Estimates from a network trained on simulations for real and hypothetical materials (not calculations)

Calculations on the (112) surface of tetragonal ZrNiGa2 (I4mm) with ML-DFT (r2SCAN) yield a surface energy of 1.6 J/m².